Machine-learning estimates, not calculations

## ZnGaInO4 [#10], Zr_Zn-H_i pair, chemically ordered alloy
ML-HSE06 results
binding energy for Fermi level in the middle of the gap (> 0 is attractive): -0.49 eV

## AlN, Ge_Al-C_i pair
surrogate HSE06 results
binding energy for (Ge_Al–C_i)^•• formed from Ge_Al^• + C_i^• (> 0 is attractive): -0.52 eV

## α-quartz SiO2 [P3221], Sn on Si's site next to Sr on Si's site
ML-predicted HSE06 results
binding energy for (Sn_Si–Sr_Si)^× formed from Sn_Si^× + Sr_Si^× (> 0 is attractive): 0.81 eV

## 4H-SiC, Co_C-P_C pair
ML-estimated HSE06 results
remark: shallow levels aren't counted
(+2/+1) thermodynamic transition level above the valence band edge: 0.92 eV

## wurtzite BeO, interstitial vanadium diffusion, 1+ charge state
surrogate HSE06 results
migration barrier: 1.58 eV

## zinc blende ZnS, diffusion of the Ti_Zn-V_Zn complex, 2- charge state
surrogate r2SCAN results
migration barrier: 1.49 eV

## ZrSiO4 [I41/amd], Li on Zr's site next to O on Si's site
ML-estimated HSE06 results
binding energy for (Li_Zr–O_Si)′′′′ formed from Li_Zr′′′ + O_Si′ (> 0 is attractive): -0.38 eV

## ZrO2 [P42/nmc], Ta migration by the interstitial mechanism, tetragonal, charge +1
surrogate r2SCAN results
migration barrier: 2.02 eV